Surrogate-model predictions for possibly hypothetical materials (not simulated directly).

MgCdSr2O2S2 [P3m1]; ML-r2SCAN meta-GGA (remark: without LO-TO splitting); ω_max(Γ) 600 cm⁻¹
bcc W, single palladium impurity atom; ML-r2SCAN meta-GGA; dissolution energy from the elemental solute 1.48 eV
rocksalt CsI; ML-r²SCAN, quasi-harmonic to first order; direction-averaged linear expansion coefficient αL(300 K) computed with the r2SCAN functional 29.9 ppm/K
amorphous Mo51Hf49 oxide; ML-r2SCAN meta-GGA (remark: a learned potential made the glass); static k value 14.5
amorphous SiO2/HfO2 with an oxide layer of 75% Ca and 25% Tl; ML-r2SCAN meta-GGA (remark: a learned potential made the glass; this method failed a lab check; the HfO2 is largely crystalline); threshold voltage shift -0.967 V
La0.5Bi0.5LuO3/Ba0.5Sr0.5TiO3 on BaSn0.25Ti0.75O3(001); an ML model of a dielectric-dependent hybrid with spin–orbit coupling (remark: this method failed a lab check); valence band discontinuity ΔEv (positive if higher in La0.5Bi0.5LuO3) 0.75 eV
TiInO3 [P63/mcm]; ML-r²SCAN+U (remark: without LO-TO splitting); ω_max(Γ) 716 cm⁻¹
ZnO-SnO2-Ga2O3-In2O3 glass (25.3 mol% SnO2, 6 mol% Ga2O3 and 3.8 mol% In2O3, balance ZnO); ML-r2SCAN meta-GGA (remark: a learned potential made the glass); static k value 14.0
Ni6Ga3InY (310) surface [P42/mnm]; ML-RPBE; adsorption energy of atomic hydrogen at the GGA-RPBE level -0.64 eV
NiZrP2 (001) surface [P4/nmm]; ML-r2SCAN meta-GGA; workfunction 5.17 eV
Al0.9375Ga0.0625P/Si0.59375Ge0.40625 on Si0.25Ge0.75(001); ML-HSE06 with spin–orbit coupling (remark: this method failed a lab check); valence band discontinuity ΔEv (positive if higher in Al0.9375Ga0.0625P) -0.99 eV
Cs2MnSnSe4 [Fddd]; ML-r²SCAN+rVV10; shear modulus 7.1 GPa